1. ordered SrGe₀.₂₅Si₀.₇₅O₄H₂ [P1]: ML-HSE06 with spin-orbit coupling where it matters, over all directions average electron effective mass 0.49 m_0
2. Be₄Gd₇LaO₂₀Sr₄ [P1̄]: ML-DFT-r2SCAN average electron effective mass 6.5 m_0